Neural-network predictions for known or invented materials

With ML-r²SCAN, we obtain for K6CaF8 in R-3 a predicted bandgap volume deformation potential α_V of -4.56 eV.
Calculations on Sr3OS2 in Immm with ML-r2SCAN+rVV10 yield a predicted bandgap volume deformation potential α_V of 2.04 eV.
Calculations on Mn7PAu2O10F9 in P21/c with ML-r2SCAN+U yield a predicted bandgap volume deformation potential α_V of 0.95 eV.
With ML-r2SCAN+rVV10, we obtain for CsLiPaTe3 in P21/m a predicted bandgap volume deformation potential α_V of 0.39 eV.